# ML estimates for real and hypothetical materials

Task: estimate the ML-r2SCAN+rVV10 result for amorphous C58Si33H9 at 2.746 g/cm³ (remark: a learned potential made the glass; the potential biases the coordination).
Answer: average coordination number 3.8

Q: What does ML-r2SCAN give for amorphous Zr–Ta–P (70 at.% Zr, 14 at.% Ta and 16 at.% P) (remark: a learned potential made the glass)?
A: The average coordination number is 12.0.

Q: What does ML-r2SCAN give for amorphous Fe–B–P (82 at.% Fe, 10 at.% B and 8 at.% P) (remark: a learned potential made the glass)?
A: The average coordination number is 12.3.

Q: What does ML-r2SCAN give for amorphous Ni–Hf–W–B (51 at.% Ni, 25 at.% Hf, 5 at.% W and 19 at.% B) (remark: a learned potential made the glass)?
A: The average coordination number is 11.6.

Task: estimate the ML-r2SCAN+rVV10 result for amorphous Hf–B–H (15 at.% Hf, 66 at.% B and 19 at.% H, density 2.141 g/cm³) (remark: a learned potential made the glass; the potential biases the coordination).
Answer: average coordination number 6.1

Q: What does ML-r2SCAN+rVV10 give for amorphous Ge–As–Se–S (20 at.% Ge, 28 at.% As, 28 at.% Se and 24 at.% S) (remark: a learned potential made the glass)?
A: The average coordination number is 2.7.

Q: What does ML-r2SCAN+rVV10 give for amorphous Ge–Si–Sb (9 at.% Ge, 64 at.% Si and 27 at.% Sb) (remark: a learned potential made the glass)?
A: The average coordination number is 4.5.

Task: estimate the ML-r2SCAN result for amorphous Co–Ti (94 at.% Co and 6 at.% Ti) (remark: a learned potential made the glass).
Answer: average coordination number 12.7

Task: estimate the ML-r2SCAN+rVV10 result for amorphous Ge31Si7Se62 (remark: a learned potential made the glass).
Answer: average coordination number 2.7

Q: What does ML-r2SCAN give for amorphous Fe–Mn–B (69 at.% Fe, 18 at.% Mn and 13 at.% B) (remark: a learned potential made the glass)?
A: The average coordination number is 12.3.

Q: What does ML-r2SCAN+rVV10 give for amorphous B–C (4 at.% B and 96 at.% C, density 2.745 g/cm³) (remark: a learned potential made the glass; the potential biases the coordination)?
A: The average coordination number is 3.4.

Task: estimate the ML-r2SCAN+rVV10 result for amorphous Ag–Y–Te (62 at.% Ag, 4 at.% Y and 34 at.% Te) (remark: a learned potential made the glass).
Answer: average coordination number 6.5

Task: estimate the ML-r2SCAN+rVV10 result for amorphous Mg–Ge–Se (31 at.% Mg, 41 at.% Ge and 28 at.% Se) (remark: a learned potential made the glass).
Answer: average coordination number 4.7

Q: What does ML-r2SCAN+rVV10 give for amorphous Zn–H (94 at.% Zn and 6 at.% H, density 2.219 g/cm³) (remark: a learned potential made the glass; the potential biases the coordination)?
A: The average coordination number is 5.9.

Q: What does ML-r2SCAN+rVV10 give for amorphous Te–S (37 at.% Te and 63 at.% S) (remark: a learned potential made the glass)?
A: The average coordination number is 2.2.

Q: What does ML-r2SCAN+rVV10 give for amorphous Bi–Zr–S (49 at.% Bi, 16 at.% Zr and 35 at.% S) (remark: a learned potential made the glass)?
A: The average coordination number is 5.0.